Properties predicted by machine learning for real and hypothetical materials (not calculations):

Q: What does ML-r2SCAN give for a NiSi/H-terminated diamond (100) Schottky contact?
A: The interfacial energy γ is 2.01 J m⁻².